Q: What does ML-DFT (r2SCAN) give for Al and P on each other's sites in Na12Ca12AlIn3P16 (P21) (charge: 0)?
A: The swap energy ΔE_swap for two nearby atoms is 2.52 eV.

Task: estimate the ML-DFT (r2SCAN) result for Te and Bi on each other's sites in BiTe2Se6 (C2/m) (charge: 0).
Answer: swap energy ΔE_swap for two nearby atoms 0.06 eV

Q: What does ML-DFT (r2SCAN) give for paired Bi-on-Zn and Zn-on-Bi antisites in VZn₂BiO₆ (P-1) (charge: 0)?
A: The swap energy ΔE_swap for two nearby atoms is 1.54 eV.

Q: What does ML-DFT (r2SCAN) give for Ga and W on each other's sites in GaW3 (Immm) (charge: 0)?
A: The swap energy ΔE_swap for two nearby atoms is 2.21 eV.